Approximate values from a learned model for possibly hypothetical materials.

Q: What does ML-r2SCAN give for tetragonal Y2AuZn2 in P4/mbm, no. 127?
A: The real part of the dielectric function at 633 nm is -4.2.

Task: estimate the ML-r2SCAN result for Mg8Rh in I4/mmm.
Answer: real part of the dielectric function at 633 nm -18.0

Q: What does ML-r2SCAN give for SrTaZnSi2 in I-4m2?
A: The real part of the dielectric function at 633 nm is 7.8.

Q: What does ML-r2SCAN give for orthorhombic YRhPt in Cmcm, no. 63?
A: The real part of the dielectric function at 633 nm is -1.6.

Task: estimate the ML-r2SCAN result for Ca4Ta12Ti3Mo2Ir3 in Cmmm.
Answer: real part of the dielectric function at 633 nm 0.3

Q: What does ML-r2SCAN give for MoRu2Ag6 in P4122?
A: The real part of the dielectric function at 633 nm is -7.8.

Task: estimate the ML-r2SCAN+rVV10 result for monoclinic Sc3Te2S2 in C2/m, no. 12.
Answer: real part of the dielectric function at 633 nm 8.5

Q: What does ML-r2SCAN give for trigonal Zn4Ga5Sn6Mo5 in P-3m1, no. 164?
A: The real part of the dielectric function at 633 nm is 13.5.

Q: What does ML-r2SCAN give for cubic NaTb2Al2Pt8Au4 in F-43m, no. 216?
A: The real part of the dielectric function at 633 nm is -3.1.

Task: estimate the ML-r2SCAN result for rhombohedral Mg4Rh2Ag in R-3m, no. 166.
Answer: real part of the dielectric function at 633 nm -10.6

Task: estimate the ML-r2SCAN result for Y3Ta3IrAgRu in P-6.
Answer: real part of the dielectric function at 633 nm 0.5

Q: What does ML-r2SCAN give for monoclinic MgZr2ZnGa in P21/m, no. 11?
A: The real part of the dielectric function at 633 nm is 1.2.

Task: estimate the ML-r2SCAN result for Tb4Mo4Pd13W2C in Cmmm.
Answer: real part of the dielectric function at 633 nm 0.3

Q: What does ML-r2SCAN give for hexagonal Nb6SiSnS12 in P6322, no. 182?
A: The real part of the dielectric function at 633 nm is 15.0.

Task: estimate the ML-r2SCAN result for monoclinic Sc3IrC4 in C2/m, no. 12.
Answer: real part of the dielectric function at 633 nm 9.7

Q: What does ML-r2SCAN give for orthorhombic Pt3Zr in Cmcm, no. 63?
A: The real part of the dielectric function at 633 nm is 8.2.

Task: estimate the ML-r2SCAN result for cubic W6Co6C in Fd-3m, no. 227.
Answer: real part of the dielectric function at 633 nm -1.6

Q: What does ML-r2SCAN give for Zr3Ti9In2P4 in Fddd?
A: The real part of the dielectric function at 633 nm is 0.9.

Task: estimate the ML-r2SCAN result for Y4BPt2O in I-4m2.
Answer: real part of the dielectric function at 633 nm 0.2

Q: What does ML-r2SCAN give for Se6AlP2 in P-62m?
A: The real part of the dielectric function at 633 nm is 6.7.

Q: What does ML-r2SCAN give for tetragonal Yb2Ni4P3 in I-4m2, no. 119?
A: The real part of the dielectric function at 633 nm is -1.8.

Q: What does ML-r2SCAN give for tetragonal FeVNiP2 in I-4m2, no. 119?
A: The real part of the dielectric function at 633 nm is 3.7.

Q: What does ML-r2SCAN give for tetragonal Y4Cu3Al16 in P4/mmm, no. 123?
A: The real part of the dielectric function at 633 nm is -1.5.

Task: estimate the ML-r2SCAN result for rhombohedral Yb2Ir3Sn2 in R-3m, no. 166.
Answer: real part of the dielectric function at 633 nm -0.4